Within ML-DFT-r2SCAN, ZnTi3N2 (space group P63/mmc) is found to have a phonon-limited resistivity at 300 K of 57 μΩ cm.